Estimates from a network trained on simulations for materials that may not exist:

orthorhombic Ba3 O7 Sn2 in Cmmm, #65 was studied in ML-r²SCAN (remark: without LO-TO splitting), where its highest Γ-point phonon frequency equals 700 cm⁻¹.
orthorhombic B1 F4 Li1 in Pbcn, #60 was studied in ML-r²SCAN (remark: without LO-TO splitting), where its highest Γ-point phonon frequency equals 1160 cm⁻¹.
Within ML-r²SCAN, trigonal Ca1 Mg1 O8 S2 in P-3m1, #164 (remark: without LO-TO splitting) is found to have a highest Γ-point phonon frequency of 1254 cm⁻¹.
Within ML-r²SCAN, cubic B4 C31 Ge28 in P-43m, #215 (remark: without LO-TO splitting) is found to have a highest Γ-point phonon frequency of 940 cm⁻¹.